# Output of a DFT surrogate for real and hypothetical materials (not simulated directly)

Y3NbP4 (C2/m)
functional: ML-DFT (r2SCAN)
shear modulus G: 69 GPa

RbCuHfSeS2 (Cmcm)
functional: ML-r2SCAN+rVV10
shear modulus G: 28.8 GPa

La5ScMg2 (Immm)
functional: ML-DFT (r2SCAN)
shear modulus G: 16.5 GPa

C10H6N8 (P2_1/c)
functional: ML-r2SCAN+rVV10
shear modulus G: 6.8 GPa